BaH₂ (barium dihydride) (space group P3̄m1), Sn interstitial | an ML model of the study of a defect (r2SCAN+rVV10, against HSE06's band edges) (remark: further charges may be stable) | defect formation energy E_f (EF at midgap, most favorable chemical potentials) 2.40 eV
CaGaF₆ (space group Fm3̄m) | ML-r²SCAN | bulk elastic modulus 65 GPa
InGaThCl₆ (space group P3̄1c) | ML-HSE | estimated VBM–CBM gap 4.32 eV
fcc scandium, Pt at infinite dilution | ML-r²SCAN | enthalpy of dissolution of the solute from its elemental form -2.36 eV
Hf3Ni3SnIr (space group Cmcm), Sn and Ni on each other's sites, charge: 0 | ML-r²SCAN | antisite pair formation energy (nearby sites) 1.64 eV
monolayer Bi2Se3 on Ti(0001) | ML-r2SCAN+rVV10 | ideal work of separation (unrelaxed) 5.69 J/m^2
TiPd₂O₆ (space group P3̄1m) | ML-r2SCAN+rVV10 (remark: without LO-TO splitting) | highest Γ-point phonon frequency 684 cm^-1
Si₃N₄ (trisilicon tetranitride) (space group P6₃/m), In on the Si site | ML-r2SCAN with HSE06 band edges (remark: further charges may be stable) | (-1/0) CTL above the VBM 0.78 eV
ThPt₃Be₂ (space group P6/mmm), neutral Pt vacancy defect, Pt-rich | ML-GGA-PBEsol | defect formation enthalpy ΔHf 2.98 eV
cubic SrF₂(110) on cubic BaF₂(110) | ML-r2SCAN+rVV10 with HSE06 band edges | valence band discontinuity ΔEv (positive if higher in SrF₂) -0.01 eV
amorphous Ti32S41Te27 | ML-r²SCAN (remark: a learned potential made the glass) | static relative permittivity εr 26.7
Lu₄ZrPt₂O₁₂ (space group C2/m), temperature: 300 | ML-r²SCAN | Tr(κL)/3 of the isotopically pure material at room temperature (BTE, r2SCAN functional) 13.1 W/(m K)
Li₄CuI₅ (space group R3m) | ML-r2SCAN+rVV10 | E_form -1.08 eV/atom
Rh₁₃Ge₃ (space group Pm3̄m) | ML-r²SCAN | direction-averaged coefficient of linear thermal expansion (CLTE) at room temperature 10.3 ppm/°C
Li₆Hf₂O₇(001) surface (space group P2₁/c), from the bulk band edges | ML-HSE | VBM depth below vacuum 6.09 eV
Pm-3m PaIr3(110) on Fm-3m Cu(100) | ML-r2SCAN+rVV10 (remark: this method failed a lab check) | work of separation W_sep 3.94 J/m^2